Na3NbS4 [Fdd2]; ML-DFT-r2SCAN; shear modulus: 11.0 GPa
orthorhombic UO2Cl [Cmcm]; ML-r2SCAN+rVV10; m_e*: 12.3 m_0
TiRhAu [Imm2]; ML-DFT-r2SCAN; predicted band gap E_g: 0.00 eV
interface between Pb(111) and Sr-terminated SrSnO3(010); ML-r2SCAN+rVV10 with HSE06 band edges; Φ_Bn: 0.58 eV
Al2O3–ZrO2–TiO2 glass (48.1 mol% Al2O3, 38.5 mol% ZrO2, 13.3 mol% TiO2); ML-r2SCAN+rVV10 (remark: a learned potential made the glass); elastic modulus (E): 148 GPa
In0.4375Al0.5625As0.625Sb0.375/In0.6875Al0.3125P0.5Sb0.5 on GaSb(001); ML-HSE06 + spin-orbit coupling (remark: this method failed a lab check); valence band discontinuity ΔE_v (positive if higher in In0.4375Al0.5625As0.625Sb0.375): -0.01 eV
triclinic SrCa3Cr2Sn2O12 [P-1]; ML-r2SCAN+U and PBEsol+U; ion-clamped dielectric constant: 6.85
trigonal Rb2Cr6Se6Br3 [P-31m]; ML-DFT-r2SCAN; heat of formation: -1.04 eV per atom
ThRh3(100)/Gd2BiO2(001) interface; ML-r2SCAN+rVV10 (remark: this method failed a lab check); work of separation per unit area: 4.03 J/m2
hexagonal La3PdAgAuIn3 [P-6]; ML-DFT-r2SCAN; predicted band gap E_g: 0.00 eV
rhombohedral Bi2Ge3Se6 [R3m], one bismuth and one germanium atom with their lattice sites swapped, charge: 0; ML-r2SCAN+rVV10; E_f (close antisite pair): -0.21 eV
non-crystalline Ti57Fe43 (at.%); ML-DFT-r2SCAN (remark: a learned potential made the glass; the modulus is about 15% above a fully relaxed glass's); elastic modulus (E): 103 GPa
hexagonal GaN(10-10)/NaI(100); ML-r2SCAN+rVV10 with HSE06 band edges; valence band discontinuity ΔE_v (positive if higher in GaN): 0.29 eV
a-Si0.8Mg0.2O1.8/4H-SiC stack; ML-r2SCAN with hybrid band edges (remark: a learned potential made the glass; this method failed a lab check); conduction-edge offset (barrier for electrons): 2.63 eV
PdCu/AlP(001); ML-DFT-r2SCAN; interface energy E_int: 0.16 J/m2
ThGe3O8 [P2/c]; ML-DFT-HSE06; ion-clamped dielectric constant: 3.79
orthorhombic Y2TaZn8B2N11 [Pcca], (010)-oriented surface, from the bulk band edges; ML-DFT-r2SCAN; ionization potential: 4.62 eV
Nb2O5–Ta2O5–SiO2 glass (54.3 mol% Nb2O5, 18.1 mol% Ta2O5, 27.6 mol% SiO2); ML-r2SCAN+rVV10 (remark: a learned potential made the glass); gravimetric density: 4.49 g cm⁻³
P42/mnm ZnF2(100) on F-43m BN(110); ML-r2SCAN+rVV10 (remark: this method failed a lab check); work of separation per unit area: 1.71 J/m2
amorphous Zr85Al15 oxynitride with 25% N; ML-r2SCAN with HSE06's shift (remark: a learned potential made the glass; this method failed a lab check); predicted optical band gap (Tauc): 3.58 eV
cubic BaPdSb [P2_13]; ML-DFT-r2SCAN; shear modulus: 16.5 GPa
cubic ordered MgTe0.25S0.75 [P-43m], S monovacancy; ML-DFT-HSE06 (remark: further charges may be stable); charge-state transition level (−1/0) referenced to the VBM: 3.39 eV
GaTi2SiN5 [P21/m], Nb on Ti's site; ML-DFT-HSE06 (remark: further charges may be stable); charge-state transition level (−1/0) referenced to the VBM: 2.27 eV
non-crystalline Mo53Co26Ta9B12 (at.%); ML-DFT-r2SCAN (remark: a learned potential made the glass); gravimetric density: 10.31 g cm⁻³
RuO2(110)/BaSnO3(100) interface, coincidence cell 3; ML-r2SCAN+rVV10 (remark: this method failed a lab check); work of separation per unit area: 1.50 J/m2
MoSr in contact with a-Al2O3, with 4.5 O/nm² at the interface; ML-DFT-r2SCAN (remark: a learned potential made the glass; this method failed a lab check); effective work function: 3.17 eV
tetragonal Hf3SiO8 [I-42m], H interstitial, under the most favorable growth conditions for the defect; ML-r2SCAN with HSE06 band edges (remark: further charges may be stable); defect formation energy E^f for a mid-gap Fermi level: 1.42 eV
monoclinic NaTaOCl4 [C2], (100)-oriented surface; ML-r2SCAN+rVV10; ionization potential: 8.12 eV
trigonal MoIBrF2 [P3], (0001)-oriented surface, from the bulk band edges; ML-DFT-HSE06; ionization potential: 6.64 eV
Cr3Si(110)/SnO2(110) interface; ML-r2SCAN+rVV10 (remark: this method failed a lab check); work of separation per unit area: 2.98 J/m2
monoclinic Y8P4Se3 [C2/m], (20-1)-oriented surface; an ML model of the study of adsorption in HSE06+D4 (starting from r2SCAN's structures); adsorption energy E_ads of CO calculated using HSE06 with the D4 dispersion correction: -2.30 eV
tetragonal MnPd2Au [P4/mmm], (312)-oriented surface; ML-r2SCAN+rVV10; electron work function: 4.67 eV